Ti₉Si₆B₆As₄Au₁₀ [Pmc2₁, no. 26] by ML-r2SCAN, quasi-harmonic to first order => α_V/3 at 300 K (r2SCAN) 10 ppm/°C
Ca₂Hf₃Ta₁₄C₆ [C2, no. 5] by ML-r2SCAN, quasi-harmonic to first order => α_V/3 at 300 K (r2SCAN) 5 ppm/°C
Cs₂HgTe₂ [P4₂/mcm, no. 132] by ML-r2SCAN+rVV10, quasi-harmonic to first order => α_V/3 at 300 K (r2SCAN) 27 ppm/°C
Y₅Ge₃ [P6₃/mcm, no. 193] by ML-r2SCAN, quasi-harmonic to first order => α_V/3 at 300 K (r2SCAN) 10 ppm/°C
FeB4 [P42/nmc] by ML-r²SCAN => average linear thermal expansion coefficient at 300 K 6 ppm/°C
Be₂ZrGeN₄ [I-42m, no. 121] by ML-r2SCAN, quasi-harmonic to first order => α_V/3 at 300 K (r2SCAN) 4 ppm/°C
HoSc₇Se₂ [Pma2, no. 28] by ML-r²SCAN => average linear thermal expansion coefficient at 300 K 11 ppm/°C
Sc₆Sn₁₆Ga₇ [Pmmm, no. 47] by ML-r2SCAN, quasi-harmonic to first order => α_V/3 at 300 K (r2SCAN) 17 ppm/°C
Zn₂SiNi₄B₂ [P1, no. 1] by ML-r²SCAN => average linear thermal expansion coefficient at 300 K 12 ppm/°C
La₉Mg₃BeCd₃N₄ [Pmm2, no. 25] by ML-r2SCAN, quasi-harmonic to first order => α_V/3 at 300 K (r2SCAN) 11 ppm/°C
TiCoAs₂ [Pnma, no. 62] by ML-r2SCAN, quasi-harmonic to first order => α_V/3 at 300 K (r2SCAN) 12 ppm/°C
Nd₃PaO₇ [Cmc2₁, no. 36] by ML-r²SCAN => average linear thermal expansion coefficient at 300 K 8 ppm/°C
Fe₄Ni₃PtGe₁₆ [P4/mmm, no. 123] by ML-r2SCAN, quasi-harmonic to first order => α_V/3 at 300 K (r2SCAN) 13 ppm/°C
Sc₃MnGa₆Fe [P4mm, no. 99] by ML-r2SCAN, quasi-harmonic to first order => α_V/3 at 300 K (r2SCAN) 15 ppm/°C
Ca₂Sb₂Te₅ [P-3m1, no. 164] by ML-r2SCAN+rVV10 => average linear thermal expansion coefficient at 300 K 15 ppm/°C
Mg₃In₃Ga₅As₂O₁₈ [Pmc2₁, no. 26] by ML-r²SCAN => average linear thermal expansion coefficient at 300 K 6 ppm/°C
MgGeN₂ [Pna2₁, no. 33] by ML-r²SCAN => average linear thermal expansion coefficient at 300 K 4 ppm/°C
CdP2 [C2/c] by ML-r²SCAN => average linear thermal expansion coefficient at 300 K 7 ppm/°C
In₂Cu₄Pt₅O₉ [P4₁32, no. 213] by ML-r2SCAN, quasi-harmonic to first order => α_V/3 at 300 K (r2SCAN) 5 ppm/°C
MgIr₃ [Pnma, no. 62] by ML-r2SCAN, quasi-harmonic to first order => α_V/3 at 300 K (r2SCAN) 8 ppm/°C
MgP [P6₃mc, no. 186] by ML-r²SCAN => average linear thermal expansion coefficient at 300 K 7 ppm/°C
GaMo3N5 [Cm] by ML-r²SCAN => average linear thermal expansion coefficient at 300 K 5 ppm/°C
SnSi [F-43m] by ML-r²SCAN => average linear thermal expansion coefficient at 300 K 5 ppm/°C
Mg₂GeSe₄ [I-42m, no. 121] by ML-r2SCAN+rVV10, quasi-harmonic to first order => α_V/3 at 300 K (r2SCAN) 8 ppm/°C